orthorhombic In2Bi6B2S15 (space group Cmce, orthorhombic), S_In, growth conditions giving the lowest defect formation energy by ML-r2SCAN with HSE06 band edges (remark: further charges may be stable) => formation energy with Fermi level in mid gap 1.05 eV
CaF2(111)/SrIn2P2(0001) by ML-r2SCAN+rVV10 (remark: this method failed a lab check) => work of separation 0.40 J/m²
LaScO3/BaTiO3 interface, (001) orientation, at the in-plane lattice constant of SrTiO3 by an ML model of a dielectric-dependent hybrid+SOC (remark: this method failed a lab check) => electron barrier from the first layer into the second -2.86 eV
Nb2Se(001)/Mg4Ta2O9(0001) contact by ML-r2SCAN+rVV10 with HSE06 band edges (remark: this method failed a lab check) => electron barrier 2.34 eV